ML-r2SCAN+U gives Fe₂GeO₄ (Pbam) (300 K) an isotopically pure lattice thermal conductivity of 10.4 W/(m K).